Surrogate-model predictions

We ran surrogate DFT-HSE06 on La on Al's site next to interstitial F in alpha-Al2O3 (space group R-3c) (remark: shallow levels aren't counted) and found that its transition level below conduction band (+1/0) is 6.97 eV. We ran estimated DFT-HSE06 on a zirconium–nitrogen defect pair (Zr_La–N_i) in A-lanthanum oxide (remark: shallow levels aren't counted) and found that its transition level above valence band (0/-1) is 4.82 eV.